monoclinic K2PbMgO4 (P2_1, no. 4), at 300 K / ML-r2SCAN / κ_L (isotopically pure): 1.56 W/(m·K)
melt-quenched amorphous BaTiNiB (atomic ratio Ba:Ti:Ni:B = 75:16:3:6) / ML-r2SCAN (remark: a learned potential made the glass) / energy of formation ΔE_f: 0.00 eV/atom
filled skutterudite YbCo4P12, (100) surface / ML-r²SCAN+rVV10 / γ_surf: 1.36 J m-2
monoclinic AgC12F2H8Cl (C2, no. 5) / ML-r²SCAN and r²SCAN+rVV10 / static k value: 3.92
trigonal MgPd3Cu2 (P-3m1, no. 164) / ML-r2SCAN / ħω_p: 5.41 eV
cubic LiNbIrIn (F-43m, no. 216), Nb_Ir center, in the growth that favours it most / ML-r²SCAN+rVV10 with HSE06 band edges (remark: further charges may be stable) / energy of defect formation with the Fermi level at the gap centre: 2.46 eV
junction between BaxPb1−xSnO3 (x = 0.5) and PbSnO3 on PrScO3(001) / an ML model of a dielectric-dependent hybrid + SOC (remark: this method failed a lab check) / band offset CBM(PbSnO3) − CBM(Ba0.5Pb0.5SnO3): 0.38 eV
trigonal NaBaLiH4 (P3m1, no. 156), (11-20) surface / ML-RPBE / adsorption energy of atomic hydrogen at the GGA-RPBE level: 0.40 eV
monoclinic ordered LiCe3Te2.4S3.6 (C2/m, no. 12) / ML-HSE06 / predicted electronic band gap: 0.10 eV
cubic CdTe (F-43m, no. 216), Te_Cd center / ML-HSE06 (remark: further charges may be stable) / ε(+1/0) − E_v: 0.51 eV
V3GeN2 (P63/mmc), neutral N vacancy, N-rich / ML-r2SCAN / formation energy: 2.06 eV
orthorhombic B3GaN4 (Pmn2_1, no. 31), (110) surface / ML-r2SCAN / γ_surf: 1.57 J m-2
monoclinic NaAlW2O8 (C2/c, no. 15) / ML-r2SCAN / static k value: 7.0
tetragonal K2CuCl4 (P4/mmm, no. 123) / ML-HSE06 / predicted electronic band gap: 2.92 eV
orthorhombic NaHf3C4 (Cmmm, no. 65), (021) surface / ML-r2SCAN / DFT-r2SCAN adsorption energy of atomic chlorine: -2.23 eV
antifluorite Na2O(110)/cubic ZnGa2O4(111) interface / ML-r²SCAN+rVV10 with HSE06 band edges / band offset VBM(Na2O) − VBM(ZnGa2O4): 1.11 eV
melt-quenched amorphous TaZrSiB (atomic ratio Ta:Zr:Si:B = 67:3:17:13) / ML-r2SCAN (remark: a learned potential made the glass) / energy of formation ΔE_f: -0.22 eV/atom
tetragonal Mo2Zn3 (I4/mmm, no. 139), (101) surface / ML-r2SCAN / WF: 4.30 eV
triclinic Li2Sn2Se3 (P-1, no. 2) / ML-HSE06 / predicted electronic band gap: 1.26 eV
CrP5As (P4/mmm) / ML-r2SCAN / ħω_p: 3.40 eV
Ti4NbN5 (C2/m), (021) surface / ML-r2SCAN / γ_surf: 1.72 J m-2
TiO2(101) [I4_1/amd]/tetragonal AgAlSe2(103) interface, fit 3 / ML-r²SCAN+rVV10 with HSE06 band edges / band offset VBM(TiO2) − VBM(AgAlSe2): -2.62 eV
hexagonal ScB2(10-11) grown on cubic ZrO2(111) / ML-r²SCAN+rVV10 (remark: this method failed a lab check) / work per unit area to separate the interface into two free surfaces: 1.68 J m-2
orthorhombic Na2LiAlAs2 (Cmce, no. 64) / ML-r2SCAN / effective mass of holes: 0.81 m₀